FeSiAs3O11 (space group R-3c, #167) was studied in ML-r2SCAN+U (remark: without LO-TO splitting), where its highest Γ-point phonon frequency equals 1069 cm-1.
a NiSi gate electrode on HfO2 was studied in ML-r²SCAN (remark: a learned potential made the glass), where its work of separation W_sep without relaxation equals 1.58 J/m2.